These calculated values have been blurred a little, so none is exact

formula; case; functional; three-dimensional migration energy [eV]
anatase TiO2; interstitial silver (Ag_i) diffusion, +2 charge state, unpaired electrons: 1; approximate HSE06; 0.83